Formula  Symmetry  Functional  Abbe's number
C₂₀H₁₄BrNO₄  P1̄  ML-r2SCAN+rVV10 shifted to the HSE06 gap  11.5